ML-r2SCAN+rVV10 predicts that the (10-14) surface of KTiTe2 (R-3m) has an ionization potential of 3.79 eV.
ML-r2SCAN+rVV10 with HSE06 band edges predicts that cubic FeCo(110) on a tetragonal PbTiO3(210) substrate (remark: this method failed a lab check) has a φBn of 0.73 eV.
ML-r²SCAN gives the (10-12) Zn3CoSn7Rh21 surface (No. 164) a workfunction of 4.66 eV.
ML-r²SCAN gives amorphous Fe0.67B0.23N0.1 (remark: a learned potential made the glass) a ρ of 7.02 g/cm3.
ML-r2SCAN+rVV10 gives amorphous Sn0.47Ga0.28Zn0.25Ox (remark: a learned potential made the glass) a ρ of 6.10 g/cm3.
ML-r²SCAN predicts that Ag6TeSCl2 (P1) has a CBM effective mass of 0.271 mₑ.
an ML model of a dielectric-dependent hybrid+SOC gives a PbTiO3/Ba0.5Ca0.5SnO3 heterostructure grown on PrScO3(001) (remark: this method failed a lab check) a conduction-band offset (Ba0.5Ca0.5SnO3 minus PbTiO3) of -0.04 eV.
an ML model of a learned potential gives amorphous silicon yttrium oxynitride (Si0.89Y0.11O1.228N0.478) a ρ of 2.83 g/cm3.